According to ML-r²SCAN, the (100) surface of Cu2GeTe2 in C2/c has a work function of 4.53 eV. According to ML-r²SCAN, amorphous In16.1Ga13.8Sn8.4O61.7 (remark: a learned potential made the glass) has an ε(0) of 14.4. At the ML-r²SCAN+rVV10 level, monoclinic (BrF2)(AsF6) in C2/c shows an average electron effective mass of 3.9 m_e. At the ML-r²SCAN level, TiAlB in Cmcm (remark: without LO-TO splitting) shows a maximum zone-center phonon frequency (no LO-TO splitting) of 728 cm-1.